At the ML-HSE06 hybrid DFT level, triclinic Na3VTe2Se2 (P-1, triclinic) shows a ΔEf of -0.92 eV atom⁻¹.
At the ML-r2SCAN meta-GGA level, the dilute limit of Pd doping in tetragonal Pb (I41/amd, tetragonal) shows a heat of solution with respect to the pure elemental solute of -0.11 eV.
At the ML-HSE06 hybrid DFT level, NiAl6GeO12 (R3) shows an estimated energy gap of 5.65 eV.
At the ML-r2SCAN meta-GGA level, the rhombohedral LaY2MgAu4(11-26) surface (R-3m, rhombohedral) shows a workfunction of 3.20 eV.